## Rb4Gd2In2SiO10 (P-3m1), pair of Gd_In and In_Gd antisite defects, charge: 0
ML-r²SCAN results
energy to exchange two nearby atoms: 0.57 eV

## TaSSe (P2_1/c)
ML-r2SCAN+rVV10 results
estimated band gap: 0.00 eV

## BaLaMnNbO6 (P1), (111) surface
ML-r²SCAN results
ionization potential: 3.47 eV

## Bi2O2AtCl (R-3)
ML-r²SCAN results
electronic permittivity by r2SCAN: 6.27